These calculated values have been blurred a little, so none is exact

HfO2 in Pca21, La on Hf's site next to interstitial H by approximate hybrid DFT (HSE06) (remark: the host may rearrange around La_Hf–H_i(+2); the host may rearrange around La_Hf(+1)) → binding energy (positive if they attract) (La_Hf(+1) + H_i(+1) → La_Hf–H_i(+2)) -0.32 eV
hafnium zirconate (HfZrO₄) in #7, substitutional strontium impurity at the hafnium site neighboring a substitutional tantalum impurity at the hafnium site, atomically ordered alloy by approximate hybrid DFT (HSE06) → transition level above valence band (-2/-3) 5.16 eV